README: all listed values are machine-learned estimates of what the stated method would give and should not be cited as calculations or measurements. Some random noise has been added.

With exchange and correlation described by ML-estimated r2SCAN+rVV10, the work of separation (relaxed, with the impurity staying on whichever surface gives the lower energy) for Cr(110) on bixbyite-type Y2O3(110) with 7.6e14 atoms/cm² of N where the two meet (remark: this method failed a lab check: a work of adhesion's change between two substrates) is 1.29 J/m².
If ML-estimated r2SCAN+rVV10 is used for Rh(001) in contact with HfO2(101) (tetragonal zirconia structure) across an interface containing an amount of B equivalent to 0.60 ML (remark: this method failed a lab check: a work of adhesion's change between two substrates), the resulting relaxed separation energy per unit area is 2.0 J/m2.
For the separation energy per unit area (after relaxation, impurity kept on the side that minimizes the energy) for HfO2(101) (tetragonal zirconia structure) coated with Nb(110), with an amount of Cr equivalent to 0.44 ML at the boundary (remark: this method failed a lab check: a work of adhesion's change between two substrates), the ML-estimated r2SCAN+rVV10 value is 1.6 J/m².
This section concerns the Pt(111)/Ta3N5(110) (pseudobrookite structure) boundary decorated with 11.6 H atoms per square nanometre (remark: this method failed its lab check), whose relaxed film-substrate work of separation in ML-estimated r2SCAN+rVV10 is about 0.8 J/m2.
Density functional theory with ML-estimated r2SCAN puts the film-substrate work of separation (including relaxation, with the impurity remaining on the surface where it is more stable) for a film of Ru(0001) on andalusite-type Al2SiO5(001) with 6.5 atoms of P per square nanometre at the interface (remark: not checked against measurements) at 0.69 J/m2.
For reference, the ML-estimated r2SCAN+rVV10 relaxed work of separation for the interface between Nb(110) and B-ended Ta2B(001) (CuAl2 structure) containing 0.89 ML of Ti (remark: this method has passed no lab check, and failed one on pairs that react) is 4.21 J/m2.
In the case of an interface holding C at an areal density of 8.0 nm^-2 between TiN(001) and MgO(110) (rock salt structure) (remark: not checked against measurements), the film-substrate work of separation (including relaxation, with the impurity remaining on the surface where it is more stable) from ML-estimated r2SCAN is 1.0 J/m².
Next is Au(111)/O-ended PtCoO2(0001) (delafossite structure) with 2.1 atoms of F per square nanometre between film and substrate (remark: not checked against measurements), where ML-estimated r2SCAN puts the interfacial work of separation at 0.08 J/m2.
ML-estimated r2SCAN+rVV10 | TiN(001) in contact with α-cristobalite-type SiO2(001) across an interface containing S at 12.5 atoms per nm² (remark: this method failed a lab check: a work of adhesion's change between two substrates) | relaxed work of separation (impurity left on the energetically preferred surface) | 0.7 J/m²
With ML-estimated r2SCAN, the interfacial work of separation (both surfaces relaxed, impurity retained by the one that binds it more strongly) for the TiN(001)/CrB-type VB(101) boundary decorated with 4.4 atoms of Mg per square nanometre (remark: not checked against measurements) is 1.4 J/m².
